| Crystal | Symmetry | Functional | Spin-orbit-induced spin splitting in the valence band [meV] |
|---|---|---|---|
| rhombohedral BaTiF$_6$ (barium hexafluorotitanate) | R$\bar{3}$ | ML-r2SCAN + SOC | 0.00 |
| Ba4Ga2S2Se5 | P4/mbm | ML-r2SCAN + SOC | 0.00 |
| Rb2HfTe3 | P-1 | ML-r2SCAN + SOC | 0.00 |
| rhombohedral ZnGaSbS | R3m | ML-r2SCAN + SOC | 0.01 |
| orthorhombic Mg$_3$O(SO$_4$)$_2$ | Pnnm | ML-r2SCAN + SOC | 0.00 |
| rhombohedral Na$_2$Li$_4$As$_3$Se$_3$S$_6$ | R32 | ML-r2SCAN + SOC | 4.77 |
| orthorhombic Eu$_5$Y$_3$O$_{12}$ | I2$_1$2$_1$2$_1$ | ML-r2SCAN + SOC | 1.08 |
| cubic Ca$_3$SnS$_4$ | P2$_1$3 | ML-r2SCAN + SOC | 1.15 |
| rhombohedral Hg$_3$GeO$_2$F$_6$ | R$\bar{3}$m | ML-r2SCAN + SOC | 0.00 |
| hexagonal Al$_5$C$_3$N | P6$_3$mc | ML-r2SCAN + SOC | 0.01 |
| orthorhombic Ba$_2$HgS$_3$ | Pnma | ML-r2SCAN + SOC | 0.00 |
| monoclinic CsLiBSbO$_4$ | P2$_1$/m | ML-r2SCAN + SOC | 0.00 |
| Mg3ZnTe4 | P-43m | ML-r2SCAN + SOC | 0.00 |
| orthorhombic GaNbO$_4$ (gallium niobate) | Cmmm | ML-r2SCAN + SOC | 0.00 |
| Cs2RbMgH5 | Pna21 | ML-r2SCAN + SOC | 0.06 |
| KMg2In2Cl7 | C2/m | ML-r2SCAN + SOC | 0.00 |